Estimates from a network trained on simulations (not calculations)

amorphous La79Si18Mg3 oxide | ML-r2SCAN (remark: a learned potential made the glass) | predicted band gap including tail states 4.04 eV